Estimated by a model fitted to DFT

formula	theory	remark	work of separation [J/m²]
P63/mmc AuSn(10-11) on I4/mmm MoSi2(110)	estimated r2SCAN+rVV10	-	2
Nb5N6(0001) grown on NbSe2(0001)	estimated r2SCAN+rVV10	-	2.16
AlNbO4(20-1) grown on RbAgO(110)	estimated r2SCAN+rVV10	-	0.93
cubic SrZrO3(100) grown on CrN(100)	estimated r2SCAN+rVV10	-	2.53
SrPd5(0001) grown on Rh(111)	estimated r2SCAN+rVV10	-	3.97
Au(110) grown on TiB(001)	estimated r2SCAN+rVV10	-	3.55
P-3m1 La2O2S(01-11) on I-4 ZnGa2Se4(001)	estimated r2SCAN+rVV10	-	1.02
P-3m1 TiSe2(0001) on P6/mmm SrPd5(11-21)	estimated r2SCAN+rVV10	-	1.54
Zn(0001)/monazite-type LaPO4(010) interface	estimated r2SCAN+rVV10	this method failed a lab check: a work of adhesion's change between two substrates	0.38
Pm-3m BaNbO3(111) on Fd-3m SrPd2(111)	estimated r2SCAN+rVV10	-	3.17
Hf5Ge3(0001) grown on InTe(111)	estimated r2SCAN+rVV10	-	2.92
P4/nmm Ta2Se(001) on Pm-3m TaIr3(100)	estimated r2SCAN+rVV10	-	1.74
F-43m LiZnP(110) on Pnnm PtO2(100)	estimated r2SCAN+rVV10	-	2.34
Mo2C(101) grown on ThN(111)	estimated r2SCAN+rVV10	-	3.79
Ru2B3(10-11) grown on ZnCr2O4(100)	estimated r2SCAN+rVV10	this method failed a lab check: work of separation	2.73
RbLuS2(0001) grown on Al4C3(0001)	estimated r2SCAN+rVV10	-	0.26
WN(0001) grown on tetragonal MoO2(101)	estimated r2SCAN+rVV10	-	3.72
Pm-3m ErMg(111) on Fm-3m NaI(110)	estimated r2SCAN+rVV10	this method failed a lab check: work of separation	0.66
Ti2GaN(0001) grown on ZnTiO3(0001)	estimated r2SCAN+rVV10	this method failed a lab check: work of separation	3.02
Mo2N(001) grown on MgPd(100)	estimated r2SCAN+rVV10	-	2.88
P-6m2 MoP(0001) on Im-3m K(111)	estimated r2SCAN+rVV10	-	1.61
fcc Co(111) grown on cubic ZnS(111)A	estimated r2SCAN+rVV10	this method failed a lab check: work of separation	1.54
CuAu(001) grown on YMg(111)	estimated r2SCAN+rVV10	-	3.58
Ru(0001) grown on Y2C(0001)	estimated r2SCAN+rVV10	-	3.66